Rough figures, taken from calculations and perturbed at random

With approximate HSE, we obtain for zirconium-site yttrium adjacent to zirconium-site yttrium in ordered Hf0.5Zr0.5O2 (Pc) (ordered alloy) (remark: the host may rearrange around Y_Zr–Y_Zr(+1)) an E(0/+1) - E_VBM of 0.36 eV.